ML-r2SCAN meta-GGA gives the (110) surface of Si15C12N4 (I-43m) a γ_surf of 3.15 J/m².
ML-r2SCAN meta-GGA gives the (001) surface plane of tetragonal Al2 B1 Hf2 La1 (P4/mmm) a γ_surf of 1.28 J/m².
ML-r2SCAN meta-GGA predicts that the (001) surface of Nb4FeGe2 (Cmcm) has a γ_surf of 2.17 J/m².
ML-r2SCAN+rVV10 gives the (21-30) surface of LaPdSn (P-62m) a γ_surf of 1.28 J/m².
ML-r2SCAN meta-GGA predicts that the (010) surface plane of monoclinic Bi1 Ni7 Rh16 (Cm) has a γ_surf of 2.15 J/m².
ML-r2SCAN meta-GGA gives the (011) surface plane of monoclinic Fe1 Li1 Mn1 O3 (Cm) a γ_surf of 0.89 J/m².
ML-r2SCAN meta-GGA predicts that the (0001) surface plane of trigonal Fe1 Ir2 (P-3m1) has a γ_surf of 1.78 J/m².
ML-r2SCAN meta-GGA predicts that the (041) surface plane of orthorhombic Cd3 O6 Sb2 (Pbam) has a γ_surf of 0.42 J/m².
ML-r2SCAN meta-GGA gives the (10-11) surface plane of trigonal Al1 Mo2 O8 Rb1 (P-3m1) a γ_surf of 0.38 J/m².
ML-r2SCAN meta-GGA predicts that the (010) surface plane of orthorhombic Bi3 Sn3 W23 (Pma2) has a γ_surf of 0.14 J/m².
ML-r2SCAN+rVV10 gives the (10-10) surface plane of hexagonal Al2 As1 Na1 Si1 (P63mc) a γ_surf of 0.84 J/m².
ML-r2SCAN meta-GGA gives the (0001) surface plane of hexagonal Pt1 Y8 (P-62m) a γ_surf of 1.03 J/m².
ML-r2SCAN meta-GGA gives the (100) surface of AlBe2 (Fd-3m) a γ_surf of 1.70 J/m².
ML-r2SCAN+rVV10 gives the (110) surface plane of cubic Ba1 Cu3 Ta1 (Pm-3m) a γ_surf of 1.09 J/m².
ML-r2SCAN meta-GGA predicts that the (010) surface plane of monoclinic Ba1 H2 O4 Sn1 (Cm) has a γ_surf of 0.84 J/m².
ML-r2SCAN meta-GGA gives the (100) surface plane of tetragonal Fe1 Mg1 Se2 (P-4m2) a γ_surf of 0.54 J/m².
ML-r2SCAN+rVV10 predicts that the (10-1) surface plane of triclinic Cu1 F6 Ti1 (P-1) has a γ_surf of 0.41 J/m².
ML-r2SCAN meta-GGA predicts that the (310) surface plane of cubic Ag1 Si3 Tl1 (Pm-3m) has a γ_surf of 0.46 J/m².
ML-r2SCAN meta-GGA gives the (150) surface plane of orthorhombic As3 P1 (Cmcm) a γ_surf of 0.20 J/m².
ML-r2SCAN+rVV10 predicts that the (101) surface of Cu2HgSnSe3O (Cm) has a γ_surf of 0.48 J/m².
ML-r2SCAN meta-GGA gives the (0001) surface of Rb3K3ZnF8 (R-3m) a γ_surf of 0.26 J/m².
ML-r2SCAN meta-GGA predicts that the (10-10) surface plane of hexagonal S1 Sc4 Te3 (P63/mmc) has a γ_surf of 0.68 J/m².
ML-r2SCAN+rVV10 predicts that the (301) surface plane of orthorhombic Cu1 La1 Ra1 S3 (Pnma) has a γ_surf of 0.74 J/m².
ML-r2SCAN meta-GGA gives the (010) surface plane of orthorhombic Ge5 Rh3 Sm2 (Ibam) a γ_surf of 1.20 J/m².